1. Ca2O4Si (Pnma, #62), Fe replacing Ca (Fe_Ca): ML-r²SCAN with HSE06 band edges (remark: further charges may be stable) (-/0) defect level above the top of the valence band 5.37 eV
2. AcCu3 (Immm, #71): ML-r²SCAN average linear thermal expansion coefficient at room temperature 15.5 10⁻⁶/K
3. crystalline Os on amorphous SiO2: ML-r²SCAN (remark: a learned potential made the glass) work of adhesion W_ad for rigid separation 0.63 J/m2
4. CuP2O6 (P2/c), (010) surface, from the bulk band edges: ML-r²SCAN+U ionization potential (IP) 8.70 eV
5. crystalline Ru3Ti on amorphous Al2O3: ML-r²SCAN (remark: a learned potential made the glass; this method failed a lab check) effective work function 4.49 eV
6. TcCu (P4/mmm), (112) surface: ML-r²SCAN surface energy γ 2.25 J/m2
7. 1L PdSe2/Cu(100): ML-r²SCAN+rVV10 work of adhesion W_adh for rigid separation 2.01 J/m2
8. Bi2O2(SO4) (C2/c), interstitial Li: an ML model of the study of a defect (r²SCAN, against HSE06's band edges) (remark: further charges may be stable) defect formation energy (DFE) with E_F at the center of the band gap, under defect-favoring growth conditions 1.23 eV
9. a-Tm0.5La0.5O0.91N0.39 gate dielectric on GaN: ML-r²SCAN with hybrid band edges (remark: a learned potential made the glass; this method failed a lab check; 4f levels left out) conduction band discontinuity (Tm0.5La0.5O0.91N0.39 relative to GaN) 0.84 eV
10. amorphous Ti52Zr43La5 oxynitride with 35% N: ML-r²SCAN+rVV10 (remark: a learned potential made the glass) energy of formation -2.81 eV atom⁻¹
11. P2W4O17 (P21212): ML-r²SCAN E_f -2.24 eV atom⁻¹
12. AlY gate electrode on a-HfO2: ML-r²SCAN (remark: a learned potential made the glass) work of adhesion W_ad for rigid separation 3.04 J/m2